These calculated values have been blurred a little, so none is exact

beta-gallium oxide, Fe(Ga)-S(O) associate | approximate HSE06 | complex binding energy (EF at the CBM, energy cost of separating the pair) 0.4 eV
m-zirconia, N(O)-Sc(Zr) associate | approximate HSE06 (remark: the host may rearrange around N_O(+3)) | complex binding energy (N(O) (q = +3) + Sc(Zr) (q = -1) -> (N(O)-Sc(Zr)) (q = +2), energy cost of separating the pair) 1.05 eV
hafnium oxide (HfO2) (space group No. 29), Y(Hf)-Y(Hf) associate | approximate HSE06 (remark: the host may rearrange around Y_Hf–Y_Hf(+1); the host may rearrange around Y_Hf(+1)) | complex binding energy (Y(Hf) (q = 0) + Y(Hf) (q = +1) -> (Y(Hf)-Y(Hf)) (q = +1), energy cost of separating the pair) 0.7 eV
zinc-blende InP (space group F-43m), S on P's site next to a vacancy of P | approximate HSE06 (remark: the host may rearrange around S_P–v_P(0)) | complex binding energy (neutral defects, energy cost of separating the pair) 1 eV
4H-SiC (space group P63mc), S on C's site next to a vacancy of Si | approximate HSE06 (remark: S_C–v_Si can rearrange into a lower defect; v_Si can rearrange into a lower defect) | complex binding energy (S(C) (q = +2) + V(Si) (q = -1) -> (S(C)-V(Si)) (q = +1), energy cost of separating the pair) 2.96 eV
sinoite (disilicon dinitride oxide), B(Si)-F(O) associate | approximate HSE06 (remark: the host may rearrange around F_O(0)) | complex binding energy (neutral defects, energy cost of separating the pair) 6.08 eV
c-boron nitride, Be(B)-C(B) associate | approximate HSE06 | complex binding energy (Be(B) (q = -1) + C(B) (q = +1) -> (Be(B)-C(B)) (q = 0), energy cost of separating the pair) 0.53 eV
rutile tin dioxide (space group No. 136), N(O)-N(O) associate | approximate HSE06 | complex binding energy (N(O) (q = 0) + N(O) (q = +3) -> (N(O)-N(O)) (q = +3), energy cost of separating the pair) 3.43 eV
2H-tungsten disulfide (space group No. 194), N(S)-H(i) associate | approximate HSE06 | complex binding energy (EF at the CBM, energy cost of separating the pair) 2.22 eV
antiferrodistortive strontium titanate, F(O)-V(Sr) associate | approximate HSE06 (remark: sensitive to the host's soft mode; the perfect host can distort, which the reference lacks; the host may rearrange around F_O–v_Sr(+2); a lower state of F_O–v_Sr(+2) may be missing; the host may rearrange around v_Sr(0)) | complex binding energy (F(O) (q = +1) + V(Sr) (q = 0) + h⁺ -> (F(O)-V(Sr)) (q = +2), energy cost of separating the pair) 0.56 eV
silicon (Si), In(Si)-F(i) associate | approximate HSE06 | complex binding energy (In(Si) (q = -1) + F(i) (q = +1) -> (In(Si)-F(i)) (q = 0), energy cost of separating the pair) 1.02 eV
InGaZnO4 (space group P2/m), N on O's site next to a vacancy of O, an ordered alloy | approximate HSE06 | complex binding energy (N(O) (q = 0) + V(O) (q = +2) -> (N(O)-V(O)) (q = +2), energy cost of separating the pair) -0.02 eV